Machine-learning estimates, not calculations

When the Ni_Hf substitutional defect adjacent to F at a site normally held by O in monoclinic HfO2 in P21/c is calculated with ML-predicted HSE06, the defect-pair binding energy for F_O(+1) + Ni_Hf(-3) → F_O–Ni_Hf(-2) is 1.36 eV.